## Sr2MnAs2 (C2/m)
ML-r2SCAN shifted to the HSE06 gap results
optical birefringence (λ → ∞): 0.143

## CsAlF4 (P-1)
ML-r2SCAN shifted to the HSE06 gap results
optical birefringence (λ → ∞): 0.0069

## C14H10CuN2O11Ca (P-1)
ML-r2SCAN+rVV10 shifted to the HSE06 gap results
optical birefringence (λ → ∞): 0.35

## Rb3Ba10Ag3Bi6Pd2 (P3m1)
ML-r2SCAN+rVV10 shifted to the HSE06 gap results
optical birefringence (λ → ∞): 0.176